Rough figures, taken from calculations and perturbed at random

approximate HSE06 gives interstitial Al [+1] in InP (zinc-blende) a rate-limiting migration barrier (in all three dimensions) of 0.77 eV.

approximate r2SCAN predicts that interstitially diffusing In in charge state +3 in HfSiO4 (zircon-type) has a migration barrier (along [0 0 1]) of 0.2 eV.

approximate r2SCAN gives the +1 state of the Ga interstitial in Y2O3 [Ia-3] (bixbyite) a migration enthalpy (in all three dimensions) of 0.73 eV.

approximate r2SCAN gives In migration by the vacancy mechanism in Co [P63/mmc] (hcp, on Co's site, paired with a vacancy of Co) a migration energy (in all three dimensions) of 0.87 eV.

approximate r2SCAN gives the -1 state of H atom at an interstitial site in hexagonal La2O3 a hopping barrier for long-range diffusion (within the (0 0 1) plane) of 1.56 eV.

approximate HSE06 gives the interstitial C atom in charge state -2 in CaF2 [Fm-3m] (fluorite-type, unpaired electrons: 2) (remark: In r2SCAN a form with the displaced host atom further from the guest, or the host further rearranged, lies up to 0.3 eV below the lowest compact form) a long-range migration barrier (within the (1 1 1) plane) of 0.41 eV.

approximate HSE06 gives the +1 state of the P interstitial in BN (hexagonal, unpaired electrons: 2) a diffusion barrier (within the (0 0 1) plane) of 0.23 eV.

approximate r2SCAN gives Au_i carrying total charge +1 in SiGe, ordered as zinc blende (the real alloy is random) an activation energy for migration (in all three dimensions) of 0.42 eV.

approximate r2SCAN predicts that W(i)^0 in ZnS [F-43m] (zinc-blende) (remark: The program warned of excitonic_instability at the lowest form or on the highest hop, so an electronic state may not be the lowest; At the highest saddle the closed shell isn't the lowest electronic state; If the spin changes on the way, to 4 unpaired electrons, the barrier in r2SCAN could be as low as 0.61 eV; If the spin changes on the way, to 4 unpaired electrons, the barrier in HSE06 could be as low as 0.64 eV; If the spin changes on the way, to 2 unpaired electrons, the barrier in r2SCAN in the smaller cell could be as low as 0.98 eV) has a kinetic barrier to long-range diffusion (in all three dimensions) of 1.2 eV.

approximate r2SCAN predicts that W migration by the vacancy mechanism in TiC [Fm-3m] (rock-salt, on Ti's site, paired with a vacancy of Ti) (remark: The C atoms round a vacancy of Ti can bond to each other in many ways, of which a search meets only some) has a long-range migration barrier (in all three dimensions) of 6.31 eV.

approximate r2SCAN gives vacancy-mediated La_Zr (V_Zr partner), q = -5 in tetragonal ZrO2 (remark: r2SCAN's barrier changed by -3.96 eV from the smaller supercell to the larger, so it may not be converged in the cell's size; With this defect the whole of the smaller supercell can distort from the tetragonal structure, and fall in r2SCAN by 1.0 eV; The lowest form's or the saddle's largest moves, in the smaller cell and then in HSE06, add up to over 0.8 Å, so HSE06's value is less sure) a migration barrier (in all three dimensions) of 3.07 eV.

approximate HSE06 predicts that W_i, q = +6 in rutile GeO2 (remark: r2SCAN's barrier changed by -0.87 eV from the smaller supercell to the larger, so it may not be converged in the cell's size; In r2SCAN a form with the displaced host atom further from the guest, or the host further rearranged, lies up to 0.9 eV below the lowest compact form) has a long-range migration barrier (along [0 0 1]) of 1.88 eV.

approximate r2SCAN gives O interstitial carrying total charge 0 in orthorhombic YF3 a kinetic barrier to long-range diffusion (in all three dimensions) of 0.51 eV.

approximate HSE06 gives S migration by the vacancy mechanism in SiC [P63mc] (4H, on Si's site, paired with a vacancy of Si, charge +1, unpaired electrons: 1) an activation energy for migration (within the (0 0 1) plane) of 5.6 eV.

approximate HSE06 gives the interstitial Sn atom carrying total charge +2 in garnet Y3Al5O12 a long-range migration barrier (in all three dimensions) of 0.75 eV.

approximate r2SCAN gives N migration by the interstitial mechanism in GaAs [F-43m] (zinc-blende, charge -1) an activation energy for migration (in all three dimensions) of 1.38 eV.

approximate HSE06 predicts that migration of interstitial titanium in HfO2 [P21/c] (monoclinic, charge +4) has a migration barrier (along [1 0 1]) of 2.28 eV.

approximate r2SCAN predicts that the 0 state of Si_Zn + V_Zn complex in wurtzite ZnO has a migration barrier (within the (0 0 1) plane) of 2.49 eV.

approximate r2SCAN predicts that the 0 state of mobile interstitial Ru in GaP (zinc-blende, unpaired electrons: 2) has a migration energy (in all three dimensions) of 0.81 eV.

approximate HSE06 predicts that the +1 state of the interstitial N atom in Si (diamond-cubic) (remark: The lowest form's or the saddle's largest moves, in the smaller cell and then in HSE06, add up to over 0.8 Å, so HSE06's value is less sure) has a migration barrier (along [0 1 1]) of 1.16 eV.

approximate r2SCAN predicts that F migration by the interstitial mechanism in ZrSiO4 [I41/amd] (zircon-type, charge -1) has a migration barrier (along [0 0 1]) of 0.17 eV.

approximate HSE06 gives mobile interstitial Ge, q = +2 in InGaAs2 (ordered zinc-blende) a long-range migration barrier (within the (0 0 1) plane) of 0.99 eV.

approximate r2SCAN gives interstitial Ag diffusion in HfZrO4 [Pc] (ordered ferroelectric, charge +1) a long-range migration barrier (along [1 0 0]) of 1.24 eV.

approximate HSE06 predicts that Al_i in charge state +3 in bixbyite In2O3 has a diffusion barrier (in all three dimensions) of 2.16 eV.